Formula  Space group  Theory  Estimated electronic band gap [eV]
BaSr2RhBO2N  P4/nmm  ML-r2SCAN+rVV10  0.00
monoclinic Tl3Ti3SiH9S2O12  Pm, no. 6  ML-r2SCAN+rVV10  2.45
C2H6NaO3PSe  P21/c  ML-r2SCAN+rVV10  4.30
triclinic Be4TiLi4Si3F28  P-1, no. 2  ML-r2SCAN+U  4.73
rhombohedral Al2MoHf5  R-3m, no. 166  ML-r2SCAN meta-GGA  0.00
hexagonal Ca5Zn10Ni2Ge3Pd5  P63/mmc, no. 194  ML-r2SCAN meta-GGA  0.00
KY2MnO5  P-1  ML-r2SCAN+U  1.87
tetragonal AgMg2Ca6Sr18  P42/mnm, no. 136  ML-r2SCAN meta-GGA  0.00